Machine-learning estimates, not calculations

crystal	space group	system	functional	remark	result
InGaZnO4	P2/m	In monovacancy and the V_Zn defect side by side, an ordered alloy	ML-predicted HSE06	-	binding energy (positive if they attract) (v_In(0) + v_Zn(-1) → v_In–v_Zn(-1)) 1.22 eV
SiGe	-	C_i^-2, ordered zinc-blende	ML-r2SCAN	-	migration energy 0.83 eV
zinc-blende InP	-	arsenic substituting for indium next to substitutional carbon on the indium sublattice	ML-estimated HSE06	shallow levels aren't counted	transition level above valence band (+2/+1) 0.48 eV
α-Al2O3	R-3c	Br occupying one O site and substitutional Be on the Al site side by side	estimated HSE06	-	binding energy evaluated at the valence band's top 1.01 eV
α-quartz SiO2	-	complex of Te at a site normally held by O and F occupying one O site at nearest-neighbour separation	surrogate HSE06	-	energy released by the reaction F_O(+1) + Te_O(+1) → F_O–Te_O(+2) -0.09 eV
wurtzite BeO	-	nearest-neighbor pair of Zr on the Be site and Mo at a Be site	ML-HSE06	-	pair binding energy (Mo_Be(+2) + Zr_Be(+2) → Mo_Be–Zr_Be(+4)) -2.41 eV
wurtzite AlN	P63mc	substitutional Al on the N sublattice paired with Ga at an Al site	ML-estimated HSE06	shallow levels aren't counted	transition level above valence band (+2/+1) 2.8 eV
4H-SiC	-	complex of a single Ni atom replacing C and the Pd-on-Si substitution at nearest-neighbour separation	ML-predicted HSE06	-	energy released by the reaction Ni_C(0) + Pd_Si(-1) → Ni_C–Pd_Si(-1) 1.72 eV
monoclinic HfO2	P21/c	complex of fluorine in place of one oxygen atom and potassium substituting for hafnium	ML-predicted HSE06	-	association energy for F_O(+1) + K_Hf(-1) → F_O–K_Hf(0) 1.06 eV
zinc-blende GaP	-	Sb_Ga substitutional defect as a nearest neighbour of La substituting for Ga	estimated HSE06	-	binding energy (Fermi level at the valence band's top) 0.06 eV
GaN	-	vanadium in an interstitial position paired with a substitutional Mg impurity at the Ga site	ML-predicted hybrid DFT (HSE06)	-	complex binding energy for (Mg$_{Ga}$-vanadium$_{i}$) (q = +2) from Mg$_{Ga}$ (q = -1) + vanadium$_{i}$ (q = +3) (positive if bound) 1.92 eV
cuprite Cu2O	-	In_int in charge state +3	ML-predicted HSE06	-	migration barrier 0.76 eV
YOF	-	Au atom at an interstitial site, q = -1, rhombohedral	estimated HSE06	-	migration barrier 1.45 eV
bixbyite In2O3	-	Ga_In + V_In complex, q = -3	surrogate HSE06	-	kinetic barrier to long-range diffusion 2.14 eV
2H-WSe2	-	single Nb atom replacing W next to an extra Mn atom between lattice sites	ML-predicted HSE06	-	reaction energy gain for Nb_W(-1) + Mn_i(+1) → Nb_W–Mn_i(0) 0.6 eV
MgO	Fm-3m	interstitial vanadium (V, which isn't a vacancy) next to interstitial vanadium (V, which isn't a vacancy)	surrogate HSE	-	binding energy (positive if they attract) (between neutral defects) 1.41 eV